{"formula": "interface between YPb₂ and H-terminated diamond (110)", "xc": "ML-r2SCAN with HSE06 band edges", "remark": "this method failed a lab check", "barrier height Φ_Bn [eV]": 4.84}
{"formula": "YGa2 on β-Ga2O3(-201)", "xc": "ML-r2SCAN with HSE06 band edges", "remark": "this method failed a lab check", "barrier height Φ_Bn [eV]": -0.22}
{"formula": "AuCu3 on Si(001), with segregated Te", "xc": "ML-r2SCAN with HSE06 band edges", "remark": "this method failed a lab check", "barrier height Φ_Bn [eV]": 0.39}
{"formula": "YGa on AlAs(110)", "xc": "ML-r2SCAN with HSE06 band edges", "remark": "this method failed a lab check", "barrier height Φ_Bn [eV]": 0.58}